Estimates, from a fitted model

ML-estimated Debye temperature Θ_D [kelvin]:
BaZn0.92Fe0.08AsF [P4/nmm], 270
YAgCu4, 290
YNbCo11, 390
Mo2.59Rh2.41Si3, 460
CoRuPdP, 330
Ni0.63Au0.37 [Fm-3m], 270
ZnS0.08Te0.92, 230
CeGaCu, 240
LaCoHg3, 160
TbNi4As, 350
BaGa6Cu5SnSe16, 230
GdB1.94Al0.06 [P6/mmm], 540
Sn0.92In0.08S, 220
Si2CoAgO6 [C2/c], 490
Fe2.82SiW0.18 [Fm-3m], 470
V2Sr3PbBr2O8, 270